A machine-learned model estimated all of the following values to approximate the stated functional; they are not calculations or measurements. Some random noise has been added.

Applied to substitutional Re on the Zr site paired with the Fe_i defect at nearest-neighbour distance in monoclinic ZrO2, ML-predicted HSE06 gives the binding energy (energy released when two neutral defects form a neutral pair) as 3.97 eV.
If you need the pair binding energy (energy of the isolated neutral defects minus that of the neutral pair) for a defect pair in fluorite CaF2 with interstitial Cl next to P on the F sublattice, ML-predicted HSE06 gives 3.06 eV.
When a complex of Cd at a site normally held by Hf and the Hf vacancy at nearest-neighbour separation in hafnon, HfSiO4 is treated with ML-predicted HSE06, the neutral-state binding energy is -0.50 eV.
Within the ML-predicted HSE06 approximation, the neutral binding energy (referenced to the two isolated neutral defects, positive if pairing is favoured) for P at a site normally held by O paired with one Cl atom in place of a host O atom at nearest-neighbour distance in rock-salt MgO takes the value 4.7 eV.
When Se on the N sublattice with a single Co interstitial as its nearest neighbour in AlN (P63mc) (remark: all defects neutral) is treated with ML-predicted HSE06, the defect-pair binding energy is -0.08 eV.
